Machine-learning estimates, not calculations

estimated HSE06 hybrid DFT predicts that Li on Hf's site next to interstitial C in HfO2 [Pca21] has a binding energy (positive if they attract) (Li_Hf(-3) + C_i(+1) → Li_Hf–C_i(-2)) of 2.01 eV.